The following values are all machine-learning estimates of the named functional's results, rather than calculations or measurements. Some random noise has been added.

If you need the work of separation (relaxed, with the impurity staying on whichever surface gives the lower energy) for an interface holding Si at 5.4 atoms per nm² between Rh(111) and WO3(010) (monoclinic tungsten trioxide structure) (remark: this method failed a lab check: a work of adhesion's change between two substrates), surrogate r2SCAN+rVV10 gives about 1.5 J/m².
The value we adopt for the surrogate HSE06 neutral-pair binding energy (positive when the pair is more stable than its separate neutral parts) of Ni on the Si sublattice and a single Fe atom replacing N side by side in Si2N2O (Cmc21) is 2.70 eV.
The surrogate HSE06 total vacancy-dopant binding energy for the vacancy-centred AlAs3V cluster in Ge (remark: all defects neutral) is 4.9 eV.
For the impurity-modified work of separation for the Pt(111)/Ga-ended Ti2GaC(0001) (211 MAX structure) stack with 14.1 C atoms per square nanometre between the layers (remark: not checked against measurements), the surrogate r2SCAN value is 0.9 J/m2.
Turning to N occupying one Si site where Fe3Si meets Si(111) (remark: an idealized interface), the surrogate r2SCAN segregation energy (minimum dopant energy over interface sites minus its energy within the semiconductor) amounts to about -1.2 eV.
